Estimates for ideal, clean interfaces

{"formula": "YF3(001)/Pd(111) interface", "xc": "ML-estimated r2SCAN+rVV10", "remark": "this method failed a lab check: a work of adhesion's change between two substrates", "separation work [J/m2]": 0.72}